Neural-network predictions.

[ML-r2SCAN meta-GGA] PdCu3 on AlGaN2(000-1): interface energy per unit area = 1.95 J m-2
[ML-r²SCAN+rVV10 with HSE06 band edges] monolayer SnS2 on Co(0001) (remark: this method failed a lab check): Schottky barrier height for electrons = 0.40 eV